Estimated by a model fitted to DFT

* BaNb₄O₆ (001) [P4/mmm]/OsP₂ (101) [Pnnm] interface: surrogate r²SCAN+rVV10 (remark: this method failed a lab check: work of separation) work of separation 1.6 J/m²
* GaN (10-10) [P6₃mc]/Bi₂SiO₅ (110) [Cmc2₁] interface: surrogate r²SCAN+rVV10 work of separation 1.6 J/m²
* YPt₂ (111) [Fd-3m]/Al₂O₃ (0001) [R-3c] interface: surrogate r²SCAN+rVV10 (remark: this method failed a lab check: work of separation) work of separation 2.7 J/m²
* K₂Se (111) [Fm-3m]/ZnS (110) [F-43m] interface: surrogate r²SCAN+rVV10 work of separation 0.3 J/m²
* Pbca HfO2(010) on I-42m NiSi3P4(102): surrogate r²SCAN+rVV10 work of separation 1.7 J/m²
* Ni(111) on TiSi-ended Ti5Si3(0001) (Mn5Si3 structure): surrogate r²SCAN+rVV10 (remark: this method has passed no lab check, and failed one on pairs that react) work of separation 4.3 J/m²
* CuAl₂ (101) [I4/mcm]/PdCoO₂ (0001) [R-3m] interface: surrogate r²SCAN+rVV10 work of separation 4.9 J/m²
* Au (100) [Fm-3m]/PtGe₂ (010) [Pnnm] interface: surrogate r²SCAN+rVV10 work of separation 2.3 J/m²